To the reader: each result here is what a machine-learned model estimates the named functional would give, not a calculation or measurement. Some random noise has been added.

Based on ML-estimated r²SCAN, the interfacial segregation energy for an interface between YGa₆ and Si(111) containing one oxygen atom in an interstitial position (remark: an idealized interface) is estimated at about -0.70 eV.
In the ML-estimated r²SCAN description of substitutional antimony on the Si site sitting between the Lu (hcp) film and the Si(100) surface (remark: an idealized interface), the segregation energy (negative when the best interface site is more stable than a site inside the semiconductor) is about -0.7 eV.
Estimated interfacial dopant segregation energy for nitrogen occupying one Si site located at the Si(100)/WNi₄ boundary (remark: an idealized interface) (ML-estimated r²SCAN): -2.2 eV.
For the sodium interstitial at the interface of a-Y₀.₈Al₀.₂O₁.₅ on Si(100) (remark: an idealized interface; a learned potential made the glass), the ML-estimated r²SCAN segregation energy (final minus initial energy as the dopant leaves the semiconductor interior for the best interface site) is about -2.4 eV.
When a-Ho₂Si₂O₇ on Si(100) with gallium on a host lattice site at the interface (remark: an idealized interface; a learned potential made the glass) is treated with ML-estimated r²SCAN, the interfacial segregation energy (energy at the preferred interface site, taking the semiconductor interior as zero) is -0.2 eV.
With exchange and correlation described by ML-estimated r²SCAN, the best-site segregation energy (interface minus semiconductor interior) for the TaNi₂Ga (relaxed from COD 1522471)/Si(110) heterointerface hosting zinc at a site normally held by Si (remark: an idealized interface) is -1.73 eV.
The ML-estimated r²SCAN number for the segregation energy (minimum dopant energy over interface sites minus its energy within the semiconductor) of the aluminum-on-Ge substitution sitting between the Mo₃Si (A15) film and the Ge(100) surface (remark: an idealized interface) is about -1.0 eV.
The segregation energy (dopant energy at the best interface site minus that inside the semiconductor) for the LaB₆/Si(100) interface with the antimony-on-Si substitution (remark: an idealized interface), according to ML-estimated r²SCAN, is about -1.2 eV.
What does ML-estimated r²SCAN give for the segregation energy (best interface site versus semiconductor bulk, negative values favour pile-up) of an interstitial cobalt atom where AuCu meets Ge(110) (remark: an idealized interface)? about -0.9 eV.
At the ML-estimated r²SCAN level, the interface segregation energy (referenced to the dopant inside the semiconductor, negative if the best interface site attracts it) for interstitial sulfur at the junction of Ca₅Ge₃ and SiGe(110) (remark: an idealized interface) is -3.55 eV.
Note on scandium at an interstitial site sitting between the W (bcc) film and the SiGe(100) surface (remark: an idealized interface): interfacial dopant segregation energy with ML-estimated r²SCAN is -2.6 eV.
The dopant segregation energy that ML-estimated r²SCAN assigns to the Al_Si substitutional defect at the interface of Si(100) with an overlayer of a-Al₀.₆Si₀.₄O₁.₇ (remark: an idealized interface; a learned potential made the glass) is about -1.03 eV.
Estimated segregation energy per atom (most stable interface position minus a position inside the semiconductor) for an interstitial silver atom at an interface site in the CoSi₂/SiGe(110) stack (remark: an idealized interface) (ML-estimated r²SCAN): -1.59 eV.
What does ML-estimated r²SCAN give for the bulk-to-interface segregation energy of niobium at an interstitial site placed at the V₃Ge-on-Si(110) interface (remark: an idealized interface)? -2.9 eV.
